Approximate values from a learned model for real and hypothetical materials (not simulated directly)

| crystal | space group | system | theory | result |
|---|---|---|---|---|
| KFe2Se3 | Cmcm | 300 K | ML-r2SCAN meta-GGA | kL (no isotope scattering) 0.69 W/m·K |
| Sn2As2S6 | P21/c | - | ML-r2SCAN+rVV10 | average lattice thermal conductivity κL at room temperature without isotope scattering (Boltzmann transport equation, r2SCAN) 0.53 W/m·K |
| Na2Ga2O3 | Cm | 300 K | ML-r2SCAN meta-GGA | kL (no isotope scattering) 5.3 W/m·K |
| Y2ScZrO5N | P31m | 300 K | ML-r2SCAN meta-GGA | kL (no isotope scattering) 8.2 W/m·K |
| Mg2BN2Br | C2/c | - | ML-r2SCAN meta-GGA | average lattice thermal conductivity κL at room temperature without isotope scattering (Boltzmann transport equation, r2SCAN) 4.3 W/m·K |
| SrBiO(BO3) | Pnma | 300 K | ML-r2SCAN meta-GGA | kL (no isotope scattering) 2.73 W/m·K |
| Ba6TiO8 | Fm-3m | - | ML-r2SCAN meta-GGA | average lattice thermal conductivity κL at room temperature without isotope scattering (Boltzmann transport equation, r2SCAN) 1.52 W/m·K |
| Li2MgSe2 | Ibam | - | ML-r2SCAN meta-GGA | average lattice thermal conductivity κL at room temperature without isotope scattering (Boltzmann transport equation, r2SCAN) 3.4 W/m·K |
| K2CdTi2O6 | C2221 | 300 K | ML-r2SCAN meta-GGA | kL (no isotope scattering) 1.54 W/m·K |
| YSeO3(OH) | P21/c | 300 K | ML-r2SCAN meta-GGA | kL (no isotope scattering) 2.49 W/m·K |
| Gd3ONSe2 | C2/m | at 300 K | ML-r2SCAN meta-GGA | kL (no isotope scattering) 4.1 W/m·K |
| La2GaAsSeO10 | C2/c | 300 K | ML-r2SCAN meta-GGA | kL (no isotope scattering) 3.02 W/m·K |
| Ag2Hg2SiSe3S2 | P21 | temperature: 300 | ML-r2SCAN+rVV10 | average lattice thermal conductivity κL at room temperature without isotope scattering (Boltzmann transport equation, r2SCAN) 0.245 W/m·K |
| KInP2 | P21 | temperature: 300 | ML-r2SCAN meta-GGA | average lattice thermal conductivity κL at room temperature without isotope scattering (Boltzmann transport equation, r2SCAN) 1.91 W/m·K |
| Zn2MoO5 | Pnnm | at 300 K | ML-r2SCAN meta-GGA | kL (no isotope scattering) 1.37 W/m·K |
| BeAl2C2 | P63/mmc | - | ML-r2SCAN meta-GGA | average lattice thermal conductivity κL at room temperature without isotope scattering (Boltzmann transport equation, r2SCAN) 29.3 W/m·K |
| DyMnAsO | P4/nmm | 300 K | ML-r2SCAN meta-GGA | kL (no isotope scattering) 8.8 W/m·K |
| CaMg5As4 | P-3m1 | 300 K | ML-r2SCAN+rVV10 | kL (no isotope scattering) 2.33 W/m·K |
| Mg3Tl3Zn2CdAg3Se12 | P-1 | temperature: 300 | ML-r2SCAN meta-GGA | average lattice thermal conductivity κL at room temperature without isotope scattering (Boltzmann transport equation, r2SCAN) 0.77 W/m·K |
| TlCuPTeSe2 | P21/c | 300 K | ML-r2SCAN meta-GGA | kL (no isotope scattering) 0.294 W/m·K |
| KCdVO4 | Cmcm | 300 K | ML-r2SCAN meta-GGA | kL (no isotope scattering) 2.08 W/m·K |
| AgCdBTe3 | Cm | 300 K | ML-r2SCAN+rVV10 | kL (no isotope scattering) 1.21 W/m·K |
| Mg3Fe2Ge3O12 | Ia-3d | 300 K | ML-r2SCAN+U | kL (no isotope scattering) 1.56 W/m·K |
| HgCdO2 | P-6m2 | 300 K | ML-r2SCAN+rVV10 | kL (no isotope scattering) 10.1 W/m·K |
| Mn2Ga2S5 | P-3m1 | 300 K | ML-r2SCAN+rVV10 | kL (no isotope scattering) 5.3 W/m·K |
| SrCa8Mg8Hg3S20 | P21 | temperature: 300 | ML-r2SCAN meta-GGA | average lattice thermal conductivity κL at room temperature without isotope scattering (Boltzmann transport equation, r2SCAN) 1.34 W/m·K |
| ScBeTl2BO5 | P-1 | - | ML-r2SCAN meta-GGA | average lattice thermal conductivity κL at room temperature without isotope scattering (Boltzmann transport equation, r2SCAN) 1.17 W/m·K |
| SrHBr | P4/nmm | 300 K | ML-r2SCAN+rVV10 | kL (no isotope scattering) 3.6 W/m·K |
| LiGe3As3 | R3m | at 300 K | ML-r2SCAN meta-GGA | kL (no isotope scattering) 6.0 W/m·K |
| NdCuMnTe3 | P21 | - | ML-r2SCAN meta-GGA | average lattice thermal conductivity κL at room temperature without isotope scattering (Boltzmann transport equation, r2SCAN) 0.93 W/m·K |
| Ca6PdO8 | C2/m | 300 K | ML-r2SCAN+U | kL (no isotope scattering) 10.2 W/m·K |
| MgSe | P42/mmc | at 300 K | ML-r2SCAN meta-GGA | kL (no isotope scattering) 9.8 W/m·K |